Machine-learning estimates for materials that may not exist

Calculations on ML MoTe₂ contacted by Ga(010) with ML-r2SCAN+rVV10 yield an unrelaxed interfacial cleavage energy of 0.64 J/m^2.